# Approximate values from a learned model

ML-r²SCAN run on BSYZr2 (space group No. 69) finished: estimated electronic band gap = 0.00 eV